Output of a DFT surrogate for materials that may not exist (not simulated directly):

formula & space group & system & theory & remark & result \\
\hline
Sn & I4_1/amd, tetragonal & isolated Sc solute atom & ML-r²SCAN & - & solution enthalpy referenced to the pure solute element -0.6 eV \\
Cu(001) on GaPO4(01−12) (berlinite structure) & - & - & ML-r2SCAN+rVV10 & this method failed a lab check & ideal work of separation (W_sep) 1.0 J m⁻² \\
(110) NiSb2 surface & Pnnm, orthorhombic & - & ML-r2SCAN+rVV10 & - & work function 4.7 eV \\
(0001) AgPdS2 surface & P3m1, trigonal & - & ML-r²SCAN & - & surface energy per unit area 0.4 J m⁻² \\
Ca & I4/mmm, tetragonal & isolated Au solute atom & ML-r²SCAN & - & solution enthalpy referenced to the pure solute element -1.1 eV \\
YPd2Ag2 & I4/mmm & Pd and Ag on each other's sites, charge: 0 & ML-r²SCAN & - & E_f (close antisite pair) 0.3 eV \\
CoSr4Cu3 & P4/mmm & (104) surface & ML-RPBE & - & DFT-RPBE CO adsorption energy -1.3 eV \\
BaSrCa4Sn4O14 & R3m, rhombohedral & - & ML-HSE & - & ΔHf -2.4 eV per atom \\
Y0.5Bi0.5ScO3/SrZr0.75Sn0.25O3 on SrZr0.75Sn0.25O3(001) & - & - & an ML model of a dielectric-dependent hybrid + SOC & this method failed a lab check & conduction band offset (SrZr0.75Sn0.25O3 relative to Y0.5Bi0.5ScO3) 0.9 eV \\
Ba3Tm4O9 & R32, rhombohedral & - & ML-r²SCAN & without LO-TO splitting & highest phonon wavenumber at q = 0 (without LO–TO splitting) 696 cm⁻¹ \\
tetragonal MnPd(110)/orthorhombic ScAlN2(010) [wurtzite (10-10)] interface & - & - & ML-r2SCAN+rVV10 & this method failed a lab check & separation work 2.2 J m⁻² \\
Hf15CdSi16 & Cm, monoclinic & - & ML-rev-vdW-DF2 & - & ΔHf -0.8 eV per atom \\
CoAl(110)/NiSi(111) stack & - & - & ML-r2SCAN+rVV10 & this method failed a lab check & ideal work of separation (W_sep) 3.4 J m⁻² \\
amorphous Zn68Sn19Mg13 oxide & - & - & ML-r2SCAN+rVV10 & a learned potential made the glass & E_form -1.8 eV per atom \\
RbSnSb & Pnma, orthorhombic & - & ML-HSE & - & predicted band gap 1.5 eV \\
Th2Ge3Sb & Amm2, orthorhombic & - & ML-r²SCAN & - & resistivity ρ at 300 K 34 μΩ·cm \\